Neural-network predictions for materials that may not exist (not first-principles results)

ML-HSE06 predicts that SiTaScOx glass (Si:Ta:Sc = 63:23:14) (remark: a learned potential made the glass) has a predicted Eg including tail states of 5.22 eV.
ML-r²SCAN gives amorphous Ta36Si35Al29 oxynitride with 24% N (remark: a learned potential made the glass) a predicted Eg including tail states of 2.73 eV.
ML-HSE06 gives Si–As–Te–Se glass (6 at.% Si, 49 at.% As, 28 at.% Te and 17 at.% Se) (remark: a learned potential made the glass) a predicted band gap Eg excluding band-tail states of 1.67 eV.
ML-r²SCAN gives AlSrSiOx glass (Al:Sr:Si = 51:41:8) (remark: a learned potential made the glass) a predicted Eg including tail states of 3.84 eV.
ML-HSE06 predicts that amorphous Si72Al28 oxynitride with 24% N (remark: a learned potential made the glass) has a predicted Eg including tail states of 4.86 eV.
ML-HSE06 gives amorphous Sb22S56Se22 (remark: a learned potential made the glass) a predicted band gap Eg excluding band-tail states of 1.81 eV.
ML-r²SCAN predicts that SiYAlMgOx glass (Si:Y:Al:Mg = 55:23:14:8) (remark: a learned potential made the glass) has a predicted Eg including tail states of 4.63 eV.
ML-HSE06 predicts that Ga–Ge–Sb–Se glass (68 at.% Ga, 6 at.% Ge, 8 at.% Sb and 18 at.% Se) (remark: a learned potential made the glass) has a predicted band gap Eg excluding band-tail states of 1.75 eV.
ML-HSE06 predicts that amorphous Sr45La33Si22 oxide (remark: a learned potential made the glass) has a predicted Eg including tail states of 4.79 eV.
ML-r²SCAN predicts that amorphous Ta47Si25Y18Ti10 oxide (remark: a learned potential made the glass) has a predicted Eg including tail states of 3.51 eV.
ML-HSE06 gives Si-Sr-Y-O-N glass (cation ratio Si:Sr:Y = 49:30:21, N/(N+O) = 0.18) (remark: a learned potential made the glass) a predicted Eg including tail states of 4.37 eV.
ML-HSE06 gives Si–As–Te–Se glass (35 at.% Si, 21 at.% As, 29 at.% Te and 15 at.% Se) (remark: a learned potential made the glass) a predicted band gap Eg excluding band-tail states of 1.88 eV.
ML-HSE06 predicts that Si–Te glass (14 at.% Si and 86 at.% Te) (remark: a learned potential made the glass) has a predicted band gap Eg excluding band-tail states of 1.34 eV.
ML-r2SCAN+D3 predicts that Ge–As–Sb–Te–S glass (25 at.% Ge, 10 at.% As, 10 at.% Sb, 15 at.% Te and 40 at.% S) (remark: a learned potential made the glass) has a predicted band gap Eg excluding band-tail states of 1.50 eV.
ML-r2SCAN+D3 predicts that Ge–Si–Te glass (9 at.% Ge, 11 at.% Si and 80 at.% Te) (remark: a learned potential made the glass) has a predicted band gap Eg excluding band-tail states of 1.01 eV.
ML-r²SCAN gives amorphous Sc45Si45Ti10 oxynitride with 9% N (remark: a learned potential made the glass) a predicted Eg including tail states of 2.92 eV.